{"compound": "Fm-3m PaN(100) on Fm-3m NaCl(100)", "method": "ML-r2SCAN+rVV10", "remark": "this method failed a lab check", "work of separation [J/m²]": 0.45}
{"compound": "InAu3Ge2", "space_group": "Pnma", "system": "(001) surface", "method": "ML-r²SCAN", "surface energy [J/m²]": 0.65}
{"compound": "(100) Hf2IrPt5 surface", "space_group": "Pbam", "method": "ML-r²SCAN", "work function [eV]": 4.85}
{"compound": "CsLiO", "space_group": "P4/nmm", "method": "ML-r²SCAN", "static permittivity": 13.8}